CoAu3Zn4 (space group P4/mmm); ML-r²SCAN; figure of merit ρλ along the optimal transport axis 11 ×10⁻¹⁶ Ω m²